Learned estimates of DFT results:

Calculations on Al3Pt2Zr [No. 191] with ML-r2SCAN yield a σ_abs/V for a small spherical nanoparticle in water at λ = 700–1350 nm of 6.07 μm²/μm³.

Calculations on La4Pt2Pd5 [P2/m] with ML-r2SCAN yield a σ_abs/V for a small spherical nanoparticle in water at λ = 700–1350 nm of 6.90 μm²/μm³.

With ML-r2SCAN, we obtain for Ir4La3Sn4 [No. 71] a σ_abs/V for a small spherical nanoparticle in water at λ = 700–1350 nm of 6.03 μm²/μm³.

Calculations on Ca5Zn3 [No. 140] with ML-r2SCAN yield a σ_abs/V for a small spherical nanoparticle in water at λ = 700–1350 nm of 4.55 μm²/μm³.

With ML-r2SCAN, we obtain for Ba2InZn2 [No. 71] a σ_abs/V for a small spherical nanoparticle in water at λ = 700–1350 nm of 5.70 μm²/μm³.

With ML-r2SCAN, we obtain for Cu2MgY [No. 225] a σ_abs/V for a small spherical nanoparticle in water at λ = 700–1350 nm of 4.02 μm²/μm³.

With ML-r2SCAN, we obtain for CRu6Zr2 [No. 225] a σ_abs/V for a small spherical nanoparticle in water at λ = 700–1350 nm of 5.64 μm²/μm³.

With ML-r2SCAN, we obtain for Co3Rh4Ru [No. 5] a σ_abs/V for a small spherical nanoparticle in water at λ = 700–1350 nm of 2.14 μm²/μm³.

With ML-r2SCAN, we obtain for As4Ga6W5Zr5 [No. 12] a σ_abs/V for a small spherical nanoparticle in water at λ = 700–1350 nm of 4.49 μm²/μm³.

Calculations on Mg3SnZn2 [No. 164] with ML-r2SCAN yield a σ_abs/V for a small spherical nanoparticle in water at λ = 700–1350 nm of 2.15 μm²/μm³.

With ML-r2SCAN, we obtain for YPtAuGa2 [P4/nmm] a σ_abs/V for a small spherical nanoparticle in water at λ = 700–1350 nm of 4.79 μm²/μm³.

Calculations on BaZn3Pt3Au [C2/m] with ML-r2SCAN yield a σ_abs/V for a small spherical nanoparticle in water at λ = 700–1350 nm of 5.08 μm²/μm³.

With ML-r2SCAN, we obtain for In2MgSr2 [No. 12] a σ_abs/V for a small spherical nanoparticle in water at λ = 700–1350 nm of 6.60 μm²/μm³.

Calculations on RhRuZnZr [No. 47] with ML-r2SCAN yield a σ_abs/V for a small spherical nanoparticle in water at λ = 700–1350 nm of 5.91 μm²/μm³.

With ML-r2SCAN, we obtain for EuLiS3Y [No. 12] a σ_abs/V for a small spherical nanoparticle in water at λ = 700–1350 nm of 4.82 μm²/μm³.

Calculations on CaGe2LaRu2 [No. 99] with ML-r2SCAN yield a σ_abs/V for a small spherical nanoparticle in water at λ = 700–1350 nm of 4.66 μm²/μm³.

With ML-r2SCAN, we obtain for La2Pd3B5 [C2] a σ_abs/V for a small spherical nanoparticle in water at λ = 700–1350 nm of 5.98 μm²/μm³.

With ML-r2SCAN, we obtain for Dy2Ge4RuZn3 [No. 115] a σ_abs/V for a small spherical nanoparticle in water at λ = 700–1350 nm of 4.18 μm²/μm³.

Calculations on In6Ni [No. 123] with ML-r2SCAN yield a σ_abs/V for a small spherical nanoparticle in water at λ = 700–1350 nm of 1.73 μm²/μm³.

Calculations on Ge2P2Sb21Sr10 [No. 139] with ML-r²SCAN+rVV10 yield a σ_abs/V for a small spherical nanoparticle in water at λ = 700–1350 nm of 4.57 μm²/μm³.

With ML-r2SCAN, we obtain for Si3VW4 [No. 140] a σ_abs/V for a small spherical nanoparticle in water at λ = 700–1350 nm of 4.02 μm²/μm³.

With ML-r2SCAN, we obtain for As10PY14 [No. 71] a σ_abs/V for a small spherical nanoparticle in water at λ = 700–1350 nm of 10.4 μm²/μm³.

Calculations on BiSe2Ti [No. 13] with ML-r2SCAN yield a σ_abs/V for a small spherical nanoparticle in water at λ = 700–1350 nm of 7.90 μm²/μm³.

With ML-r2SCAN, we obtain for In3PtSr6Zn18Zr36 [No. 225] a σ_abs/V for a small spherical nanoparticle in water at λ = 700–1350 nm of 4.95 μm²/μm³.

Calculations on CaNi2Ge [Ia-3] with ML-r2SCAN yield a σ_abs/V for a small spherical nanoparticle in water at λ = 700–1350 nm of 5.62 μm²/μm³.

Calculations on Cr9Ir2Mg3 [No. 71] with ML-r2SCAN yield a σ_abs/V for a small spherical nanoparticle in water at λ = 700–1350 nm of 3.73 μm²/μm³.

Calculations on Ca2Ir2Sn [No. 127] with ML-r2SCAN yield a σ_abs/V for a small spherical nanoparticle in water at λ = 700–1350 nm of 5.02 μm²/μm³.

With ML-r2SCAN, we obtain for Co2FeGa2Mn2Rh [No. 115] a σ_abs/V for a small spherical nanoparticle in water at λ = 700–1350 nm of 4.64 μm²/μm³.

Calculations on AgNiPd6 [No. 123] with ML-r2SCAN yield a σ_abs/V for a small spherical nanoparticle in water at λ = 700–1350 nm of 3.29 μm²/μm³.

Calculations on Ba11PdSc [No. 12] with ML-r2SCAN yield a σ_abs/V for a small spherical nanoparticle in water at λ = 700–1350 nm of 8.37 μm²/μm³.

Calculations on AcMgZr2P4 [P2/m] with ML-r2SCAN yield a σ_abs/V for a small spherical nanoparticle in water at λ = 700–1350 nm of 6.83 μm²/μm³.

Calculations on BaFe2Ga2Mg [No. 164] with ML-r2SCAN yield a σ_abs/V for a small spherical nanoparticle in water at λ = 700–1350 nm of 5.83 μm²/μm³.